| Crystal | Symmetry | Method | Highest phonon frequency [cm-1] |
|---|---|---|---|
| ordered Ba0.5Ca0.5LiP | P-3m1 | ML-DFT (r2SCAN) | 422 |
| Sc4Si3O12 | Pc | ML-DFT (r2SCAN) | 1084 |
| TiLu3O9 | Cc | ML-r²SCAN+U | 1010 |
| Mg8Pd4B | I-42m | ML-DFT (r2SCAN) | 512 |
| Ba2Mg(YO3)2 | R-3m | ML-DFT (r2SCAN) | 647 |
| MgRhGaS4 | I-4 | ML-DFT (r2SCAN) | 407 |
| TbScO3 | I222 | ML-DFT (r2SCAN) | 688 |
| PbFe2F6 | P42/mnm | ML-r²SCAN+U | 483 |
| LiFeP2O7 | P21 | ML-r²SCAN+U | 1267 |
| Sr3NiO4 | R-3 | ML-r²SCAN+U | 590 |
| HfCoP | F-43m | ML-DFT (r2SCAN) | 378 |
| ordered K0.5Cs1.5O | Ibam | ML-DFT (r2SCAN) | 335 |
| Na3BiSb2Se6 | P-1 | ML-DFT (r2SCAN) | 222 |
| EuF3 | Pm-3m | ML-DFT (r2SCAN) | 522 |
| Li3MnBr5 | I4/mcm | ML-r²SCAN+U+rVV10 | 363 |
| Ba3Ac6TeSeO13 | P-1 | ML-DFT (r2SCAN) | 563 |
| Lu(BaH3ON)2(HBaO2)3 | C2 | ML-DFT (r2SCAN) | 3768 |
| Eu2O3 | P-421c | ML-DFT (r2SCAN) | 560 |
| La4FeTeS6 | Cm | ML-DFT (r2SCAN) | 323 |
| LiPO2 | P21/c | ML-r²SCAN+rVV10 | 1088 |
| KBiS2 | C2/c | ML-DFT (r2SCAN) | 299 |
| Sr9Mo2S3O24 | P-4 | ML-DFT (r2SCAN) | 1095 |
| C10H10I4MnN2 | C2/c | ML-r²SCAN+rVV10 | 3281 |
| Mg2AlSbN4 | Pmn21 | ML-DFT (r2SCAN) | 804 |